Q: What does ML-DFT-r2SCAN give for MnGa2Fe4GeIr (space group Pbcm)?
A: The enthalpy of formation is -0.1 eV atom⁻¹.

Task: estimate the ML-DFT-HSE06 result for silicon aluminum tantalum oxynitride glass (Al/(Si+Al+Ta) = 0.19, Ta/(Si+Al+Ta) = 0.1, N/(N+O) = 0.22) (remark: a learned potential made the glass).
Answer: estimated E_gap (incl. tail states) 4.0 eV

Task: estimate the ML-DFT-r2SCAN result for Nb2PdAl (space group P-6m2).
Answer: enthalpy of formation -0.3 eV atom⁻¹

Task: estimate the ML-r2SCAN+rVV10 result for P6/mmm BaAg5(0001) deposited on P4/nmm CaHBr(001) (remark: this method failed a lab check).
Answer: ideal work of separation (W_sep) 0.3 J m⁻²

Task: estimate the ML model of a dielectric-dependent hybrid with spin–orbit coupling result for La0.5Bi0.5Ga0.5Sc0.5O3/Ba0.5Sr0.5HfO3 on CaZrO3(001) (remark: this method failed a lab check).
Answer: electron barrier from La0.5Bi0.5Ga0.5Sc0.5O3 into Ba0.5Sr0.5HfO3 0.9 eV

Q: What does ML-RPBE give for a (100)-oriented In2SbS surface (space group P4/mmm)?
A: The DFT-RPBE adsorption energy E_ads of H is 0.3 eV.

Task: estimate the ML-DFT-r2SCAN result for La9AsP2O9 (space group I4/mmm).
Answer: shear modulus of elasticity 41 GPa

Q: What does ML-r2SCAN+rVV10 give for Sn(100)/Y2SiO5(−111) (remark: this method failed a lab check)?
A: The separation work is 0.7 J m⁻².

Task: estimate the ML-DFT-r2SCAN result for RhSeF (space group P2_1/c).
Answer: hole effective mass m_p* 1.7 mₑ

Q: What does ML-r2SCAN+rVV10 with HSE06 band edges give for a P2_1/m HfTe3(001) contact to P2_1/c ZrO2(110) (remark: this method failed a lab check)?
A: The E_c − E_F at the interface is 3.6 eV.

Q: What does ML-r2SCAN+rVV10 give for Al(001)/Zr-terminated CaZrO3(010) (remark: this method failed a lab check)?
A: The separation work is 1.3 J m⁻².

Q: What does ML-DFT-r2SCAN give for AlPt on amorphous Al2O3 (remark: a learned potential made the glass; this method failed a lab check)?
A: The effective workfunction Φ_eff is 4.3 eV.

Q: What does ML-DFT-r2SCAN give for Bi6C2O2N (space group P-3m1)?
A: The shear modulus of elasticity is 21 GPa.

Q: What does ML-r2SCAN+rVV10 give for Rb4BeP2 (space group R-3m)?
A: The electron band mass is 0.3 mₑ.

Q: What does ML-DFT-HSE06 give for PaSnTaO6 (space group Pc)?
A: The ε_∞ is 4.9.

Task: estimate the ML-DFT-r2SCAN result for ThCoBC (space group Pbca).
Answer: bulk modulus B 179 GPa